ML estimates for possibly hypothetical materials (not first-principles results).

- non-crystalline silicon lanthanum oxynitride (Si0.86La0.14O1.404N0.351): ML-r2SCAN meta-GGA (remark: a learned potential made the glass) zero-frequency dielectric constant 7.37
- Ca3Ge2Se2 (R-3m): ML-r²SCAN+rVV10 formation enthalpy -1.51 eV/atom
- non-crystalline Nb0.65Hf0.35O2.33: ML-r²SCAN+rVV10 (remark: a learned potential made the glass) mass per unit volume 5.76 g/cm3
- hexagonal Zr6BeGe11 (10-10) surface (P-62m): ML-r2SCAN meta-GGA surface energy γ 1.27 J m⁻²
- Rh2Si/3C-SiC(100) stack: ML-r²SCAN with HSE06 band edges (remark: this method failed a lab check) n-type barrier height 0.71 eV
- TlAl(CO3)2 (R-3): ML-r2SCAN meta-GGA predicted VBM–CBM gap 4.71 eV
- cubic SrS (Fm-3m), vacancy on the sulfur sublattice (V(S)): ML-r²SCAN+rVV10 with HSE06 band edges (remark: further charges may be stable) (+1/0) donor level above the valence band 2.87 eV
- cubic Cu3TiS4 (P-43m), neutral vacancy on the sulfur sublattice (V(S)), S-rich chemical potentials: ML-r²SCAN+rVV10 ΔEf 2.37 eV